junction between GaN and Zn0.9375Mg0.0625O, coherently strained to (0001)-oriented GaN | ML-HSE06+SOC (remark: this method failed a lab check) | conduction band discontinuity ΔEc (positive if higher in Mg0.0625Zn0.9375O) -0.29 eV
AlAs0.0625Sb0.9375/Al0.75Ga0.25Sb on In0.9375Ga0.0625As(001) | ML-HSE06+SOC (remark: this method failed a lab check) | conduction band discontinuity ΔEc (positive if higher in Al0.75Ga0.25Sb) 0.02 eV
junction between Ge and AlP0.375As0.625, coherently strained to (001)-oriented GaP | ML-HSE06+SOC (remark: this method failed a lab check) | conduction band discontinuity ΔEc (positive if higher in AlAs0.625P0.375) -0.38 eV
junction between InP0.3125As0.6875 and In0.5Ga0.5As0.75P0.25, coherently strained to (001)-oriented GaAs | ML-HSE06+SOC (remark: this method failed a lab check) | conduction band discontinuity ΔEc (positive if higher in In0.5Ga0.5As0.75P0.25) 0.24 eV
junction between MgSe0.5625S0.4375 and AlSb0.25As0.75, coherently strained to (001)-oriented GaAs | ML-HSE06+SOC (remark: this method failed a lab check) | conduction band discontinuity ΔEc (positive if higher in AlAs0.75Sb0.25) -0.16 eV
junction between CdTe0.1875S0.8125 and Al0.625In0.375P, coherently strained to (001)-oriented InP | ML-HSE06+SOC (remark: this method failed a lab check) | conduction band discontinuity ΔEc (positive if higher in In0.375Al0.625P) 0.57 eV
junction between Cd0.6875Zn0.3125Se and Si0.78125Ge0.125Sn0.09375, coherently strained to (001)-oriented Si | ML-HSE06+SOC (remark: this method failed a lab check) | conduction band discontinuity ΔEc (positive if higher in Si0.78125Ge0.125Sn0.09375) 0.21 eV
junction between InAs and Al0.625In0.375As, coherently strained to (001)-oriented InP | ML-HSE06+SOC (remark: this method failed a lab check) | conduction band discontinuity ΔEc (positive if higher in In0.375Al0.625As) 0.87 eV
Zn0.25Mg0.75S/ZnSe on GaP(110) | ML-HSE06+SOC (remark: this method failed a lab check) | conduction band discontinuity ΔEc (positive if higher in ZnSe) -0.25 eV
junction between Ga0.5In0.5As and Mg0.375Cd0.625Se, coherently strained to (001)-oriented Al0.9375Ga0.0625Sb | ML-HSE06+SOC (remark: this method failed a lab check) | conduction band discontinuity ΔEc (positive if higher in Cd0.625Mg0.375Se) 0.60 eV
Cd0.25Mg0.75Se/Al0.5625Ga0.4375As on In0.125Ga0.875As(001) | ML-HSE06+SOC (remark: this method failed a lab check) | conduction band discontinuity ΔEc (positive if higher in Al0.5625Ga0.4375As) 0.36 eV
In0.1875Al0.8125N/In0.3125Al0.6875N on Al0.5625Ga0.4375N(0001) | ML-HSE06+SOC (remark: this method failed a lab check) | conduction band discontinuity ΔEc (positive if higher in In0.3125Al0.6875N) -0.54 eV
GaAs/O on GaAs(001) | ML-HSE06+SOC (remark: this method failed a lab check) | conduction band discontinuity ΔEc (positive if higher in O) 0.17 eV
junction between Ga0.25Al0.75Sb and In0.5Al0.375Ga0.125As0.75Sb0.25, coherently strained to (001)-oriented InP | ML-HSE06+SOC (remark: this method failed a lab check) | conduction band discontinuity ΔEc (positive if higher in In0.5Al0.375Ga0.125As0.75Sb0.25) -0.47 eV
junction between In0.3125Ga0.6875As0.875Sb0.125 and Ge, coherently strained to (001)-oriented GaAs | ML-HSE06+SOC (remark: this method failed a lab check) | conduction band discontinuity ΔEc (positive if higher in Ge) 0.27 eV
junction between AlSb0.625P0.375 and In0.625Al0.0625Ga0.3125As, coherently strained to (110)-oriented InP | ML-HSE06+SOC (remark: this method failed a lab check) | conduction band discontinuity ΔEc (positive if higher in In0.625Al0.0625Ga0.3125As) -0.71 eV